Predictions of a model fitted to DFT for possibly hypothetical materials (not first-principles results):

[ML-HSE06] triclinic AgV₂(P₂O₇)₂ (P-1): estimated VBM–CBM gap = 1.30 eV
[ML-r2SCAN] film of Ir₃Al on a-Al₂O₃, with 4.5 interfacial O atoms per nm² (remark: a learned potential made the glass; this method failed a lab check): WF_eff = 5.14 eV
[ML-HSE06 + spin-orbit coupling] ZnTe/Cd₀.₆₂₅Mg₀.₃₇₅Te heterojunction, strained to CdTe (001) (remark: this method failed a lab check): E_c(Cd₀.₆₂₅Mg₀.₃₇₅Te) - E_c(ZnTe) = -0.03 eV
[ML-r2SCAN+rVV10] a-(Al₂O₃)₀.₄₃₇(B₂O₃)₀.₁₉₆(Bi₂O₃)₀.₁₅₂(SiO₂)₀.₂₁₄ (remark: a learned potential made the glass): formation energy E_f = -2.70 eV per atom
[ML-r2SCAN] monoclinic SrCaAl₄Te₄Se₄ (C2) (remark: without LO-TO splitting): highest phonon wavenumber at q = 0 (without LO–TO splitting) = 388 cm⁻¹
[ML-HSE06] Ca3CoON2 (P4/mmm): estimated VBM–CBM gap = 2.25 eV
[ML-r2SCAN+rVV10] tetragonal Sr₃La₉Te₄Se₈ (P4mm): formation enthalpy = -2.13 eV per atom
[ML-r2SCAN] triclinic Li₃Mg₃Ga₃P₂N₄ (P-1): static relative permittivity = 16.8